Calculated results with some random noise added

approximate hybrid DFT (HSE06) gives Ta on Hf's site next to a vacancy of Zr in HfZrO4 (Pc) (an ordered alloy) (remark: the host may rearrange around Ta_Hf–v_Zr(0); Ta_Hf–v_Zr can rearrange into a lower defect) a (-/0) level relative to the valence band maximum of 1.69 eV.

approximate hybrid DFT (HSE06) predicts that a defect pair of a substitutional chlorine impurity at the carbon site and a substitutional boron impurity at the silicon site in 4H-silicon carbide has a (0/+) level relative to the valence band maximum of 2.67 eV.

approximate hybrid DFT (HSE06) gives a defect pair of copper at an interstitial site and a substitutional zinc impurity at the aluminum site in corundum (aluminum oxide) (remark: Zn_Al–Cu_i can rearrange into a lower defect) a (0/+) level relative to the valence band maximum of 2.47 eV.

approximate hybrid DFT (HSE06) predicts that a defect pair of a vacancy on the gallium sublattice and a substitutional boron impurity at the gallium site in gallium(III) arsenide (remark: B_Ga–v_Ga can rearrange into a lower defect) has a (-/0) level relative to the valence band maximum of 0.96 eV.